Machine-learning estimates, not calculations

| crystal | method | remark | work of separation [J/m²] |
|---|---|---|---|
| SiC (100) [F4̄3m] on cubic GaN (110) | estimated r²SCAN+rVV10 | - | 2.98 |
| Sn(100) on MgF2(110) (rutile structure) | estimated r²SCAN+rVV10 | this method failed a lab check: a work of adhesion's change between two substrates | 0.34 |
| Re (0001) on Lu₂Si₂O₇ (110) | estimated r²SCAN+rVV10 | this method failed a lab check: work of separation | 1.16 |
| WP₂ (010) on InSb (100) | estimated r²SCAN+rVV10 | this method failed a lab check: work of separation | 0.89 |